Machine-learning estimates, not calculations

* WS₂ (0001) (P6₃/mmc) deposited on La₄Ti₃O₁₂ (0001) (R3̄): ML-predicted r2SCAN+rVV10 separation work 0.5 J m⁻²
* Ta₂Te₃ (201̄) (C2/m) deposited on K (110) (Im3̄m): ML-predicted r2SCAN+rVV10 separation work 0.8 J m⁻²
* CuI (0001)B (P6₃mc) deposited on GaSb (111)A (F4̄3m): ML-predicted r2SCAN+rVV10 separation work 0.9 J m⁻²
* Rh (001) on Ta₂C (011̄2) (anti-CdI2 type): ML-predicted r2SCAN+rVV10 (remark: this method has passed no lab check, and failed one on pairs that react) ideal work of separation (W_sep) 5 J m⁻²
* TiO (201) (C2/m) deposited on Ru (101̄0) (P6₃/mmc): ML-predicted r2SCAN+rVV10 separation work 4.1 J m⁻²
* P63/mmc TiSe(10-10) on F-43m YPtSb(100): ML-predicted r2SCAN+rVV10 (remark: this method failed a lab check: work of separation) separation work 1.6 J m⁻²
* C2/m Nb6C5(11-1) on Im-3m Mo(100): ML-predicted r2SCAN+rVV10 separation work 4.2 J m⁻²
* Sr (111) on YB-terminated YB₂ (112̄1) (aluminium diboride type): ML-predicted r2SCAN+rVV10 (remark: this method has passed no lab check, and failed one on pairs that react) ideal work of separation (W_sep) 1.6 J m⁻²
* Mo₂GaC (0001) (P6₃/mmc) deposited on NbGa₃ (112) (I4/mmm): ML-predicted r2SCAN+rVV10 separation work 4.4 J m⁻²
* ZrGe₂ (010) (Cmcm) deposited on Zr₂Se (100) (Pnnm): ML-predicted r2SCAN+rVV10 separation work 2.4 J m⁻²
* InP (110) (F4̄3m) deposited on Cu₂CdGeTe₄ (001) (I4̄2m): ML-predicted r2SCAN+rVV10 separation work 0.6 J m⁻²
* Ti₃B₄ (001) (Immm) deposited on TiS₂ (0001) (P3̄m1): ML-predicted r2SCAN+rVV10 (remark: this method failed a lab check: work of separation) separation work 2.5 J m⁻²
* YSi₂ (103) (I4₁/amd) deposited on Ti₃B₄ (001) (Immm): ML-predicted r2SCAN+rVV10 separation work 2.9 J m⁻²
* La (111) (Fm3̄m) deposited on TlCl (110) (Pm3̄m): ML-predicted r2SCAN+rVV10 (remark: this method failed a lab check: work of separation) separation work 1.2 J m⁻²
* Pm-3m ZrRu(100) on Im-3m Li(110): ML-predicted r2SCAN+rVV10 separation work 2.6 J m⁻²
* ZrAl₃ (001) (I4/mmm) deposited on Ag₂ZnSnS₄ (110) (I4̄2m): ML-predicted r2SCAN+rVV10 (remark: this method failed a lab check: work of separation) separation work 1.4 J m⁻²